{"formula": "CuGaS2(110) with a SnS2(0001) overlayer", "xc": "ML-r2SCAN+rVV10", "interfacial dipole energy [eV]": -0.02}
{"formula": "Ti4InSb", "sg": "Cmmm, orthorhombic", "xc": "ML-r²SCAN", "elastic constant C11 [GPa]": 153}
{"formula": "BCo2N3", "sg": "Cm", "xc": "ML-r2SCAN shifted to the HSE06 gap", "RI at 589 nm": 4.20}
{"formula": "ordered Sn0.75Si0.25", "sg": "P-4m2, tetragonal", "case": "neutral Si vacancy, Si-rich", "xc": "ML-r²SCAN", "formation energy of the unrelaxed defect [eV]": 2.18}
{"formula": "Ca2Cu2Ge3", "sg": "Cmcm, orthorhombic", "xc": "ML-r²SCAN", "density of states at the Fermi energy including spin-orbit interaction [per eV per atom]": 0.302}
{"formula": "KNaBe2Sb2", "sg": "P4mm", "xc": "ML-r2SCAN+rVV10", "cohesive energy with SOC [eV per atom]": 2.86}
{"formula": "Ag3SnF7", "sg": "Cm", "xc": "ML-r²SCAN", "magnitude of the hydrostatic piezoelectric coefficient dh [pC/N]": 3.06}
{"formula": "ordered Sr2SnSb0.5P1.5", "sg": "P2_1, monoclinic", "xc": "ML-r²SCAN", "r2SCAN band gap without spin-orbit coupling [eV]": 0.65}